## trigonal CsNbSe$_{2}$ (No. 144)
ML-r2SCAN+rVV10 results
G: 19.7 GPa

## La3Hf16In4Fe9Ir6 (P-31m)
ML-r²SCAN results
G: 56 GPa

## Ca2TeO5 (Pmma)
ML-r²SCAN results
G: 56 GPa

## hexagonal Mg$_{5}$In$_{5}$AgSn (No. 194)
ML-r²SCAN results
G: 14.0 GPa

## tetragonal Li$_{2}$Gd$_{3}$VW$_{4}$O$_{20}$ (No. 82)
ML-r²SCAN results
G: 40.4 GPa

## rhombohedral NaSn$_{4}$(AsO$_{4}$)$_{3}$ (No. 161)
ML-r²SCAN results
G: 11.8 GPa

## PrCu2Si2 (I4/mmm)
ML-r²SCAN results
G: 78 GPa

## CaTi4S8 (C2/m)
ML-r²SCAN results
G: 30.8 GPa

## orthorhombic Cd$_{3}$F$_{4}$ (No. 65)
ML-r²SCAN results
G: 16.1 GPa

## ErZrZn (Pnma)
ML-r²SCAN results
G: 34.6 GPa

## Ru23C6 (Fm-3m)
ML-r²SCAN results
G: 182 GPa

## WCd7 (Fm-3m)
ML-r²SCAN results
G: 25.7 GPa